ML estimates for known or invented materials (not first-principles results)

We ran ML-r²SCAN with HSE06 band edges on germanium replacing selenium in copper selenophosphate (Cu₃PSe₄) (space group Pmn2₁) (at the allowed chemical potentials that minimize its formation energy) (remark: further charges may be stable) and found that its formation energy with Fermi level in mid gap is 1.75 eV.
When a native fluorine interstitial in Ba(AsF₆)F (space group P-1) (at the allowed chemical potentials that minimize its formation energy) is calculated with ML-r²SCAN with HSE06 band edges (remark: further charges may be stable), the formation energy with Fermi level in mid gap is 1.14 eV.